A fitted model's guesses for real and hypothetical materials (not simulated directly):

We ran ML-r2SCAN+rVV10 on a film of Zr(0001) on ScB2(10−11) (aluminium diboride type) (remark: this method failed a lab check) and found that its interface separation energy is 3.64 J/m^2.
When a film of Fe(110) on ZrSiO4(101) (zircon type) is calculated with ML-r2SCAN+rVV10 (remark: this method failed a lab check), the interface separation energy is 1.59 J/m^2.
We ran ML-r2SCAN+rVV10 on Al3Sc(111) on Hf-ended SrHfO3(010) (orthorhombic perovskite structure) (remark: this method failed a lab check) and found that its interface separation energy is 1.25 J/m^2.
When a film of Sb(0001) on MgTiO3(0001) (ilmenite type) is calculated with ML-r2SCAN+rVV10 (remark: this method failed a lab check), the interface separation energy is 0.38 J/m^2.
When a film of CuPd(110) on Ti-terminated Ti2SC(0001) (211 MAX type) is calculated with ML-r2SCAN+rVV10 (remark: this method failed a lab check), the interface separation energy is 4.65 J/m^2.
When a film of Be(0001) on AlPO4(10−12) (berlinite type) is calculated with ML-r2SCAN+rVV10 (remark: this method failed a lab check), the interface separation energy is 0.44 J/m^2.
When a film of Ce(001) on Si-terminated CoSi(111) (FeSi type) is calculated with ML-r2SCAN+rVV10 (remark: this method failed a lab check), the interface separation energy is 3.58 J/m^2.
When Rh(001) on YB6(111) (calcium hexaboride structure) is calculated with ML-r2SCAN+rVV10 (remark: this method failed a lab check), the interface separation energy is 3.91 J/m^2.
We ran ML-r2SCAN+rVV10 on Fe(110) on Nb-ended Nb2AlC(0001) (211 MAX structure) (remark: this method failed a lab check) and found that its interface separation energy is 5.06 J/m^2.
When a film of Sr(001) on Ca-terminated CaZrO3(010) (orthorhombic perovskite type) is calculated with ML-r2SCAN+rVV10 (remark: this method failed a lab check), the interface separation energy is 0.85 J/m^2.
When a film of Bi(0001) on LaAlO3(11−20) (rhombohedral perovskite type) is calculated with ML-r2SCAN+rVV10 (remark: this method failed a lab check), the interface separation energy is 0.39 J/m^2.
We ran ML-r2SCAN+rVV10 on a film of Sn(100) on AlN(10−10) (wurtzite type) (remark: this method failed a lab check) and found that its interface separation energy is 1.29 J/m^2.
We ran ML-r2SCAN+rVV10 on Pt3Sn(111) on B-ended Ta2B(001) (CuAl2 structure) (remark: this method failed a lab check) and found that its interface separation energy is 3.90 J/m^2.
When a film of CuAu(101) on Na2O(111) (antifluorite type) is calculated with ML-r2SCAN+rVV10 (remark: this method failed a lab check), the interface separation energy is 0.58 J/m^2.
We ran ML-r2SCAN+rVV10 on Au(111) on LaScO3(010) (orthorhombic perovskite structure) (remark: this method failed a lab check) and found that its interface separation energy is 1.03 J/m^2.
We ran ML-r2SCAN+rVV10 on TiAl(101) on Si-ended W5Si3(110) (W5Si3 structure) (remark: this method failed a lab check) and found that its interface separation energy is 3.49 J/m^2.
When a film of W(110) on BaWO4(101) (scheelite type) is calculated with ML-r2SCAN+rVV10 (remark: this method failed a lab check), the interface separation energy is 0.71 J/m^2.
We ran ML-r2SCAN+rVV10 on a film of Sn(100) on InTaO4(−111) (wolframite type) (remark: this method failed a lab check) and found that its interface separation energy is 0.64 J/m^2.
When a film of Pd(001) on TaN(10−11) (ε-TaN structure) is calculated with ML-r2SCAN+rVV10 (remark: this method failed a lab check), the interface separation energy is 3.79 J/m^2.
We ran ML-r2SCAN+rVV10 on a film of Nb(110) on Cu2O(111) (cuprite type) (remark: this method failed a lab check) and found that its interface separation energy is 3.68 J/m^2.
When a film of Zn(0001) on WO3(−101) (monoclinic tungsten trioxide type) is calculated with ML-r2SCAN+rVV10 (remark: this method failed a lab check), the interface separation energy is 0.50 J/m^2.
When a film of Ta(110) on YVO4(100) (zircon type) is calculated with ML-r2SCAN+rVV10 (remark: this method failed a lab check), the interface separation energy is 1.85 J/m^2.
When Al3Sc(111) on YVO4(100) (zircon structure) is calculated with ML-r2SCAN+rVV10 (remark: this method failed a lab check), the interface separation energy is 0.97 J/m^2.
We ran ML-r2SCAN+rVV10 on NiAl(110) on Ti2N(101) (anti-rutile structure) (remark: this method failed a lab check) and found that its interface separation energy is 2.79 J/m^2.